ML-r2SCAN predicts that amorphous SiO2/HfO2 with an oxide layer of 50% Nd and 50% Tc (remark: a learned potential made the glass; this method failed a lab check; the HfO2 is largely crystalline) has a threshold shift of -0.409 V. ML-r2SCAN predicts that the a-SiO2/a-HfO2 heterostructure with a ternary oxide interlayer of 75 cation% Ba and 25 cation% Ho (remark: a learned potential made the glass; this method failed a lab check; the HfO2 is largely crystalline) has a threshold shift of -1.149 V. ML-r2SCAN gives the a-SiO2/a-HfO2 heterostructure with a ternary oxide interlayer of 75 cation% Sn and 25 cation% Zr (remark: a learned potential made the glass; this method failed a lab check; the HfO2 is largely crystalline) a threshold shift of -0.057 V. ML-r2SCAN gives amorphous SiO2/HfO2 with an oxide layer of Ti, at 10.9×10¹⁴ cations/cm² (remark: a learned potential made the glass; this method failed a lab check; the HfO2 is largely crystalline) a threshold shift of -0.090 V. ML-r2SCAN gives amorphous SiO2/HfO2 with an oxide layer of 75% Ho and 25% W (remark: a learned potential made the glass; this method failed a lab check; the HfO2 is largely crystalline) a threshold shift of -0.231 V. ML-r2SCAN predicts that the a-SiO2/a-HfO2 heterostructure with a ternary oxide interlayer of 75 cation% Ag and 25 cation% B (remark: a learned potential made the glass; this method failed a lab check; the HfO2 is largely crystalline) has a threshold shift of -0.871 V. ML-r2SCAN predicts that the a-SiO2/a-HfO2 heterostructure with a ternary oxide interlayer of 50 cation% Sr and 50 cation% Ta (remark: a learned potential made the glass; this method failed a lab check; the HfO2 is largely crystalline) has a threshold shift of -0.639 V. ML-r2SCAN predicts that amorphous SiO2/HfO2 with an oxide layer of 75% Ho and 25% Sc (remark: a learned potential made the glass; this method failed a lab check; the HfO2 is largely crystalline) has a threshold shift of -0.303 V. ML-r2SCAN predicts that the a-SiO2/a-HfO2 heterostructure with a ternary oxide interlayer of 75 cation% Yb and 25 cation% Y (remark: a learned potential made the glass; this method failed a lab check; the HfO2 is largely crystalline) has a threshold shift of -0.297 V. ML-r2SCAN predicts that amorphous SiO2/HfO2 with an oxide layer of 75% Pr and 25% Bi (remark: a learned potential made the glass; this method failed a lab check; the HfO2 is largely crystalline) has a threshold shift of -0.681 V. ML-r2SCAN predicts that the a-SiO2/a-HfO2 heterostructure with a ternary oxide interlayer of 50 cation% La and 50 cation% Ta (remark: a learned potential made the glass; this method failed a lab check; the HfO2 is largely crystalline) has a threshold shift of -0.363 V. ML-r2SCAN gives the a-SiO2/a-HfO2 heterostructure with a ternary oxide interlayer of 50 cation% Gd and 50 cation% Ba (remark: a learned potential made the glass; this method failed a lab check; the HfO2 is largely crystalline) a threshold shift of -0.970 V. ML-r2SCAN gives amorphous SiO2/HfO2 with an oxide layer of 75% Sc and 25% B (remark: a learned potential made the glass; this method failed a lab check; the HfO2 is largely crystalline) a threshold shift of -0.127 V. ML-r2SCAN gives the a-SiO2/a-HfO2 heterostructure with a ternary oxide interlayer of 75 cation% Sr and 25 cation% Yb (remark: a learned potential made the glass; this method failed a lab check; the HfO2 is largely crystalline) a threshold shift of -0.976 V. ML-r2SCAN predicts that amorphous SiO2/HfO2 with an oxide layer of Pm (remark: a learned potential made the glass; this method failed a lab check; the HfO2 is largely crystalline) has a threshold shift of -0.546 V. ML-r2SCAN gives the a-SiO2/a-HfO2 heterostructure with a ternary oxide interlayer of 75 cation% Nb and 25 cation% Pr (remark: a learned potential made the glass; this method failed a lab check; the HfO2 is largely crystalline) a threshold shift of -0.256 V. ML-r2SCAN gives amorphous SiO2/HfO2 with an oxide layer of 75% Dy and 25% Sm (remark: a learned potential made the glass; this method failed a lab check; the HfO2 is largely crystalline) a threshold shift of -0.415 V. ML-r2SCAN predicts that the a-SiO2/a-HfO2 heterostructure with a ternary oxide interlayer of 50 cation% Ge and 50 cation% Sc (remark: a learned potential made the glass; this method failed a lab check; the HfO2 is largely crystalline) has a threshold shift of -0.090 V. ML-r2SCAN predicts that the a-SiO2/a-HfO2 heterostructure with a ternary oxide interlayer of 75 cation% Sr and 25 cation% Pm (remark: a learned potential made the glass; this method failed a lab check; the HfO2 is largely crystalline) has a threshold shift of -1.038 V. ML-r2SCAN predicts that amorphous SiO2/HfO2 with an oxide layer of 75% Sc and 25% Ce (remark: a learned potential made the glass; this method failed a lab check; the HfO2 is largely crystalline) has a threshold shift of -0.304 V. ML-r2SCAN gives the a-SiO2/a-HfO2 heterostructure with a ternary oxide interlayer of 75 cation% La and 25 cation% Th (remark: a learned potential made the glass; this method failed a lab check; the HfO2 is largely crystalline) a threshold shift of -0.577 V. ML-r2SCAN predicts that the a-SiO2/a-HfO2 heterostructure with a ternary oxide interlayer of 50 cation% W and 50 cation% Ce (remark: a learned potential made the glass; this method failed a lab check; the HfO2 is largely crystalline) has a threshold shift of -0.463 V. ML-r2SCAN predicts that the a-SiO2/a-HfO2 heterostructure with a ternary oxide interlayer of 50 cation% Ca and 50 cation% Ho (remark: a learned potential made the glass; this method failed a lab check; the HfO2 is largely crystalline) has a threshold shift of -0.639 V. ML-r2SCAN predicts that the a-SiO2/a-HfO2 heterostructure with a ternary oxide interlayer of 50 cation% Tc and 50 cation% Sn (remark: a learned potential made the glass; this method failed a lab check; the HfO2 is largely crystalline) has a threshold shift of -0.101 V. ML-r2SCAN gives the a-SiO2/a-HfO2 heterostructure with a ternary oxide interlayer of 75 cation% Ce and 25 cation% Ti (remark: a learned potential made the glass; this method failed a lab check; the HfO2 is largely crystalline) a threshold shift of -0.449 V. ML-r2SCAN gives amorphous SiO2/HfO2 with an oxide layer of 75% Tc and 25% Te (remark: a learned potential made the glass; this method failed a lab check; the HfO2 is largely crystalline) a threshold shift of -0.336 V. ML-r2SCAN gives the a-SiO2/a-HfO2 heterostructure with a ternary oxide interlayer of 50 cation% Sc and 50 cation% P (remark: a learned potential made the glass; this method failed a lab check; the HfO2 is largely crystalline) a threshold shift of -0.272 V. ML-r2SCAN predicts that the a-SiO2/a-HfO2 heterostructure with a ternary oxide interlayer of 75 cation% Pb and 25 cation% Cs (remark: a learned potential made the glass; this method failed a lab check; the HfO2 is largely crystalline) has a threshold shift of -1.329 V. ML-r2SCAN gives the a-SiO2/a-HfO2 heterostructure with a ternary oxide interlayer of 75 cation% Lu and 25 cation% Ca (remark: a learned potential made the glass; this method failed a lab check; the HfO2 is largely crystalline) a threshold shift of -0.420 V. ML-r2SCAN predicts that the a-SiO2/a-HfO2 heterostructure with a ternary oxide interlayer of 50 cation% La and 50 cation% Lu (remark: a learned potential made the glass; this method failed a lab check; the HfO2 is largely crystalline) has a threshold shift of -0.449 V. ML-r2SCAN predicts that the a-SiO2/a-HfO2 heterostructure with a ternary oxide interlayer of 50 cation% P and 50 cation% Yb (remark: a learned potential made the glass; this method failed a lab check; the HfO2 is largely crystalline) has a threshold shift of -0.230 V.